Estimates, from a fitted model

For each compound: ML-estimated highest phonon frequency [cm⁻¹]; ML-estimated average volume per atom [Å³ per atom]
SrCdRh 187, 23.8
Al0.534Ga2Si0.356 290, 17.95
Sr9Sn12N14 648, 19.13
TiPbO4 770, 11.99
CaZn3Pd4O12 640, 10.43
SbP 307, 23.9
RbGeC2 1804, 24.8
PrScV2O8 915, 13.46
Ce3W2S8I 414, 23.1
Ba0.98Sr0.02LiP 365, 25.4
NaSr4Sb3O12 796, 13.11
La7Tm3S15 328, 24.0
NaAu(CN)2 2203, 18.28
Rb1.76Cs0.24SiF6 739, 17.22
HfTeS2 355, 23.1
Al2Bi2S5 470, 23.5
CsCBrO 1730, 28.3
Y2Rb2Hf3Se10 248, 29.8
Na2In6CuW2O17 825, 11.99
CaCu(PtO3)2 663, 11.40
C6Cs2MnN6Tl (P21/c) 2192, 21.2
RbHgBr3 194, 34.9
TaPO4 1154, 12.65
CsSeSiN 1236, 26.3